Estimates, from a fitted model

For each compound: ML-estimated enthalpy of formation from the elements [eV/atom]; ML-estimated bulk modulus [GPa]; ML-estimated average volume per atom [Å³]; ML-estimated thermal conductivity [W/(m K)]
Li3MoN3 | -0.70 59 11.5 5.4
Si₃Rh₂S₉ | -0.72 38 19.7 9
KMgPLi₁₂O₁₀ | -2.35 69 9.9 2.5
Na₃Y₃Co₂F₁₈ | -3.44 57 13.1 1.6
NbBi₄BrO₈ | -1.66 60 16.0 0.9
Pd₂RbF₅ [P2/c, monoclinic] | -1.92 42 16.0 2.1
PrNd [R3̄m, rhombohedral] | -0.07 32 34 10
Tb₂Nb₂Ag₂O₉ | -2.73 130 13.5 1.5
scandium oxychloride | -3.34 43 17.9 8
Hf₃MnMo₇O₂₈ | -2.36 74 15.7 2.4
Ni₂MoO₅ [C2/m, monoclinic] | -1.64 120 11.6 3.9
H₃IrCl₇ | -0.59 10 21 1.5
Ti2AgPdF11 | -2.81 25 14.1 1.3
HN₃ | 0.43 9 10.9 3.2
Ni₅As₃ | -0.32 140 12.9 13
antimony pentaselenide | -0.17 21 28 1.0
VTe₃ | -0.31 39 26 5.4
PtInPd₂ | -0.47 180 15.7 76
SrGdF5 | -4.32 79 13.9 2.4
MnAs₂ [Pnnm, orthorhombic] | -0.27 74 17.4 4.2
Sr₂HfO₄ | -3.54 130 14.9 3.0
Cs₂PbO₂ | -1.37 21 28 0.78
Fe2VMg | -0.02 140 13.3 17
Nd2Te3SO12 | -2.10 55 14.9 1.1